ML-r2SCAN predicts that Ga6FePd (space group I4/mmm) has an optical absorption per unit volume of a small spherical particle in water between 400 and 700 nm of 9.2 μm²/μm³.

ML-r2SCAN gives CuO2SeSr2 (space group P4/mmm, no. 123) a Debye temperature θD from the average phonon frequency of 414 K.